Neural-network predictions for materials that may not exist.

According to ML-r2SCAN, tetragonal yttrium osmium indium carbide YOs$_{2}$InC [#115] has a plasma frequency of 3.76 eV.
At the ML-r2SCAN, from the Fermi surface level, hexagonal intermetallic Ca$_{3}$Y$_{2}$Fe [#194] shows a ⟨ω$_{p}$⟩ of 1.77 eV.
According to ML-r2SCAN, rhombohedral yttrium platinum germanide Y$_{2}$Pt$_{3}$Ge [#166] has a plasma frequency of 4.80 eV.
According to ML-r2SCAN, BeVRu2 [Pmma] has a plasma frequency of 5.08 eV.
At the ML-r2SCAN level, La2AgSn8 [P4/mmm] shows a plasma frequency of 4.94 eV.
At the ML-r2SCAN level, orthorhombic Sr$_{8}$La$_{8}$Mg$_{7}$MnZn$_{8}$ [#35] shows a plasma frequency of 1.70 eV.
According to ML-r2SCAN, trigonal Sr$_{2}$La$_{2}$Y$_{5}$ZnS$_{11}$ [#164] has a plasma frequency of 2.60 eV.
According to ML-r2SCAN, tetragonal yttrium rhodium gold antimonide Y$_{2}$Rh$_{4}$AuSb$_{3}$ [#115] has a plasma frequency of 3.32 eV.
At the ML-r2SCAN level, tetragonal calcium chromium copper arsenide CaCrCuAs$_{2}$ [#119] shows a plasma frequency of 3.19 eV.
According to ML-r2SCAN, from the Fermi surface, Sc6AsP2Se3 [Pmc21] has a ⟨ω$_{p}$⟩ of 3.48 eV.
At the ML-r2SCAN level, orthorhombic magnesium copper germanide Mg$_{3}$Cu$_{4}$Ge$_{4}$ [#71] shows a plasma frequency of 5.14 eV.
According to ML-r2SCAN, monoclinic intermetallic Sr$_{2}$BiZn$_{2}$ [#12] has a plasma frequency of 2.29 eV.
According to ML-r2SCAN, orthorhombic intermetallic Y$_{2}$Ni$_{4}$Os$_{3}$ [#64] has a plasma frequency of 2.68 eV.
At the ML-r2SCAN level, triclinic intermetallic Ba$_{24}$Ga$_{2}$Ag$_{18}$Au$_{9}$ [#2] shows a plasma frequency of 1.59 eV.
At the ML-r2SCAN level, tetragonal Hf$_{2}$Sc$_{9}$Zn$_{9}$In$_{9}$Ir$_{6}$ [#139] shows a plasma frequency of 2.44 eV.
According to ML-r2SCAN, monoclinic intermetallic La$_{4}$PdGa [#15] has a plasma frequency of 2.22 eV.